bilayer FeBr3; ML-r2SCAN+rVV10 (remark: this method failed a lab check); work of separation: 0.20 J/m²
bilayer Ti2PTe2; ML-r2SCAN+rVV10 (remark: this method failed a lab check); work of separation: 0.37 J/m²
bilayer HgAsSe3; ML-r2SCAN+rVV10 (remark: this method failed a lab check); work of separation: 0.29 J/m²
bilayer YI3; ML-r2SCAN+rVV10 (remark: this method failed a lab check); work of separation: 0.17 J/m²
bilayer Pt2NaS3; ML-r2SCAN+rVV10 (remark: this method failed a lab check); work of separation: 0.42 J/m²
bilayer TaCu2S4; ML-r2SCAN+rVV10 (remark: this method failed a lab check); work of separation: 0.32 J/m²
bilayer NbNi2Te3; ML-r2SCAN+rVV10 (remark: this method failed a lab check); work of separation: 0.36 J/m²
bilayer ZnBi2S4; ML-r2SCAN+rVV10 (remark: this method failed a lab check); work of separation: 0.41 J/m²